Estimates, from a fitted model

CuH4Br3N exhibits an ML-estimated refractive index of 1.7.
Short answer: ML-estimated refractive index of Yb2Ce2P2O11 is 1.95.